Estimates, from a fitted model

Columns: ML-estimated band gap [electron-volts]; ML-estimated Debye temperature [K]; ML-estimated Vickers hardness [GPa]
Mn2VO7P0.8As0.2, 2.3 453 6.2
Ba2Ta2O7, 4.0 354 7.8
Ba3Ho2Sb3.9Bi0.1S16, 2.0 224 1.83
EuCo3Ni4O12, 0.22 528 12.7
YInSO6, 5.1 436 5.00
Cs0.7Na0.3SbTe2, 0.56 136 0.77
monoclinic InO6SbBa2 (P21/c), 3.1 473 9.6
Gd0.04La1.96O3, 5.5 351 5.7
triclinic Sb2AsS7 (P1), 1.9 195 0.82
CsTlTe2, 0.8 114 0.69
monoclinic NaCe2TaO6 (P21/c), 2.5 379 7.5
SrTi0.2Si0.8O3, 4.1 500 7.8
Zn0.32Cd0.68Se, 1.9 206 1.06
CrClSe, 1.4 251 2.49
CsPbI0.22Br2.78, 2.3 118 0.443
K2ZnBi(OH)O3, 3.2 248 2.43
Ag2CdGeS2.01Se1.99, 1.8 196 1.72
NdSCl, 2.9 282 2.03
CoCr5O8, 2.6 618 15.5
Li2MnSnS4, 2.5 291 2.10
Mg7MnS8, 3.8 478 2.58
TmAgS2, 2.5 223 1.66
Li2Sn0.2Zr0.8O3, 5.3 595 6.2
Al0.89In0.11P, 2.5 478 6.8